Predictions of a model fitted to DFT for possibly hypothetical materials (not first-principles results).

ML-r2SCAN+rVV10 predicts that SnLi$_2$SrSe$_3$S in P1 has a valence-band hole effective mass of 0.87 mₑ.
ML-r2SCAN gives LaGdTa2Ti2O12 in P-1 a valence-band hole effective mass of 5.1 mₑ.
ML-r2SCAN+rVV10 gives Sc$_2$H$_6$NI$_2$ in P$\bar{1}$ a valence-band hole effective mass of 2.67 mₑ.
ML-r2SCAN gives Ba11W4O23 in P-1 a valence-band hole effective mass of 12.2 mₑ.
ML-r2SCAN gives WMoSc$_6$N$_{10}$ in P3m1 a valence-band hole effective mass of 1.46 mₑ.
ML-r2SCAN+U predicts that AuNaRb$_2$F$_6$ in Immm has a valence-band hole effective mass of 5.4 mₑ.
ML-r2SCAN gives Nb$_2$Be$_9$Mn$_3$Se$_{14}$ in P$\bar{1}$ a valence-band hole effective mass of 1.81 mₑ.
ML-r2SCAN+U predicts that Ag$_2$Ga$_3$AlAs$_2$O$_{12}$ in Cm has a valence-band hole effective mass of 5.3 mₑ.
ML-r2SCAN+rVV10 gives Cs2HgCl2F2 in I4/mmm a valence-band hole effective mass of 2.40 mₑ.
ML-r2SCAN+rVV10 gives C12H8ClNO5S in P-1 a valence-band hole effective mass of 7.9 mₑ.
ML-r2SCAN gives Mg$_2$La$_2$SbAsO$_2$ in P4mm a valence-band hole effective mass of 0.46 mₑ.
ML-r2SCAN+rVV10 gives ThRb$_2$Cl$_4$F$_2$ in C2/m a valence-band hole effective mass of 3.11 mₑ.
ML-r2SCAN predicts that Mg3RuO5 in Cc has a valence-band hole effective mass of 4.9 mₑ.
ML-r2SCAN gives Sr5Cd3Fe6O16 in R3 a valence-band hole effective mass of 5.9 mₑ.
ML-r2SCAN+rVV10, averaged at 300 K predicts that C$_{14}$H$_{28}$N$_2$O$_6$ in P$\bar{1}$ has a direction-averaged hole mass of 10.9 mₑ.
ML-r2SCAN+U gives CuPbO2 in C2/m a valence-band hole effective mass of 1.79 mₑ.
ML-r2SCAN+U gives YMn3(BO3)4 in R3 a valence-band hole effective mass of 3.22 mₑ.
ML-r2SCAN gives TiInO$_3$F in C2/m a valence-band hole effective mass of 5.0 mₑ.
ML-r2SCAN+rVV10 predicts that YBrClF in C2/m has a valence-band hole effective mass of 2.08 mₑ.
ML-r2SCAN+rVV10 gives CH$_6$F$_6$N$_3$P in R$\bar{3}$ a valence-band hole effective mass of 11.6 mₑ.
ML-r2SCAN+rVV10 predicts that Eu$_4$CaSr$_7$Te$_{12}$ in P2$_1$ has a valence-band hole effective mass of 24.8 mₑ.
ML-r2SCAN+U predicts that Ta$_2$SiO$_7$ in Cccm has a valence-band hole effective mass of 2.56 mₑ.
ML-r2SCAN+rVV10 predicts that Cu$_9$Zr$_2$Sr$_6$Br$_6$O$_{16}$ in P1 has a valence-band hole effective mass of 1.20 mₑ.
ML-r2SCAN predicts that CuYb$_2$Si$_4$O$_{12}$ in P$\bar{1}$ has a valence-band hole effective mass of 13.9 mₑ.
ML-r2SCAN gives SnCaO$_2$S in R32 a valence-band hole effective mass of 2.28 mₑ.
ML-r2SCAN+rVV10 predicts that MnCuTl$_2$Br$_6$ in C2/m has a valence-band hole effective mass of 0.98 mₑ.
ML-r2SCAN gives GaLi$_3$F$_6$ in P2$_1$/c a valence-band hole effective mass of 13.1 mₑ.
ML-r2SCAN+U predicts that CaUP$_2$O$_8$ in Pnma has a valence-band hole effective mass of 24.4 mₑ.
ML-r2SCAN+rVV10 predicts that WV$_2$TiSb$_4$O$_{20}$ in P2 has a valence-band hole effective mass of 4.1 mₑ.
ML-r2SCAN predicts that Sn$_2$ZnSrCs$_4$ in C2/m has a valence-band hole effective mass of 1.50 mₑ.
ML-r2SCAN+U+rVV10 gives RbK2NpCl6 in P21/c a valence-band hole effective mass of 41 mₑ.
ML-r2SCAN+U+rVV10 gives Al$_2$CuO$_4$ in P4$_1$22 a valence-band hole effective mass of 10.1 mₑ.